Output of a DFT surrogate (not simulated directly):

* BaFe4Co8As2P (Pm-3m): ML-r2SCAN bulk modulus K 144 GPa
* Cr2SnC (P63/mmc): ML-PBEsol resistivity ρ at 300 K 42 micro-ohm cm
* Fm-3m Cu(110) on F-43m AlAs(110): ML-r²SCAN+rVV10 with HSE06 band edges (remark: this method failed a lab check) E_c − E_F at the interface 0.9 eV
* ZnAlAsTe (R3m), (0001) surface: ML-r²SCAN+rVV10 ionisation energy 5.2 eV
* Mg2Al13Sb3Se3S14 (P21/m): ML-r2SCAN optical dielectric constant 5.1
* amorphous 53.1In2O3–23.9Ta2O5–23WO3 (mol%): ML-r²SCAN+rVV10 (remark: a learned potential made the glass) Young's modulus (Y) 92 GPa
* Ca3YIn3S9 (Pc): ML-r2SCAN r2SCAN electronic dielectric constant 5.3
* iridium (Ir) (Fm-3m), single yttrium impurity atom: ML-r2SCAN E_sol relative to the pure solute element -0.7 eV
* bilayer NaGeAsCl3F(ClH): ML-r²SCAN+rVV10 (remark: this method failed a lab check) work of separation 0.24 J/m^2
* HgAl2O4 (P21): ML-DD-r²SCANH with spin-orbit coupling estimated E_g 4.6 eV
* Mn2InN (Cmcm), V_In^0 center, under indium-rich conditions: ML-r2SCAN formation energy 0.7 eV
* Cs3Sc7S12 (P31m): ML-HSE06 estimated E_g 2.4 eV
* Hg0.125Mg0.875S/In0.375Ga0.625P on GaSb(001): ML-HSE06 + SOC (remark: this method failed a lab check) barrier height for holes going from Hg0.125Mg0.875S to In0.375Ga0.625P -1.5 eV
* IrGa15Bi8P8 (P1): ML-r²SCANh estimated E_g 0.1 eV
* ThAg2P2 (P-3m1): ML-r2SCAN optical dielectric constant 15
* cubic C(100) grown on pyrite-type PtAs2(100): ML-r²SCAN+rVV10 with HSE06 band edges barrier height for holes going from C to PtAs2 -0.7 eV
* cubic NaCl(110) grown on cubic ZnAl2O4(110): ML-r²SCAN+rVV10 with HSE06 band edges barrier height for holes going from NaCl to ZnAl2O4 -0.7 eV
* C36H20La10Se10Pb2 (P-1): ML-HSE06 estimated E_g 0.9 eV
* Pt(111) on HfGeO4(001) (scheelite structure): ML-r²SCAN+rVV10 with HSE06 band edges E_c − E_F at the interface 2.5 eV
* KGdMgRhCl9 (R3m): ML-r²SCAN+rVV10 effective mass of a hole (m*_h) 6 m_e
* TlLaGa4I8 (I-4): ML-HSE06 estimated E_g 2.8 eV
* amorphous In41Zn30Sn29 oxide: ML-r2SCAN (remark: a learned potential made the glass) low-frequency dielectric constant 15
* β-AlGaO3/β-AlInxGa1−xO3 (x = 0.25) heterostructure on β-Ga2O3(−201): an ML model of a dielectric-dependent hybrid + SOC (remark: this method failed a lab check) barrier height for holes going from β-AlGaO3 to β-AlIn0.25Ga0.75O3 -0.1 eV
* Ba3Mg2BeCo2Au3 (P63/mcm): ML-r2SCAN heat of formation -0.3 eV/atom